Estimates, from a fitted model

Each compound, then its ML-estimated thermal conductivity [W/mK]
Cu0.8536Ni0.0264Au0.1InTe2 | 2.2
Cu0.88Ag0.1InTe1.95Se0.05 | 2.3
Pr2Zr2S7 | 1.1
NaCs2Br3 | 0.56
Dy2Si2S7 | 1.5
RbPb2Cl5 | 0.47
SbGe7 | 4.5
CdLiPd | 100
Cd0.4Mn0.6Te | 1.6
Mn2PtO4 | 4.7
NaAg3Se2 | 0.36
Eu10Pd6Ge13 | 8
CsCo2O2 | 2.9
CaRh2PO9 (Pna2_1) | 3.0
Ag2ZrTeO6 (R3) | 2.0
NbMn2Pd12 | 23
GdY3Se6 | 1.2
BeSiP2 | 65
YBi15Te21O3 | 0.77
Al0.8B0.2P | 19
Na2IrMo2O9 | 2.2
BaPb0.9Ni0.1O3 (Pm-3m) | 2.2
Gd3NbO7 | 1.0
DyAgTe2 | 0.9
ZnBr (F-43m) | 2.8
Sr3YbSb3 | 1.1
CsPdZn2F6 (Pm-3m) | 1.9
In0.02Ga2.98S4 | 2.2
TiO3 | 4.9
CdBr | 1.1
HoSbCO5 | 1.6
MgSnAs2 | 5.6